Estimated by a model fitted to DFT

{"compound": "corundum Al2O3", "space_group": "R-3c, No. 167", "system": "Fe–vacancy pair moving on the Al sublattice, q = -4", "method": "surrogate r2SCAN", "migration barrier [eV]": 2.39}
{"compound": "alpha-quartz SiO2", "system": "Al-on-Si substitution adjacent to an Y-on-Si substitution (Al_Si–Y_Si)", "method": "surrogate HSE06", "remark": "shallow levels aren't counted", "acceptor ionization energy (0/−1) [eV]": 1.89}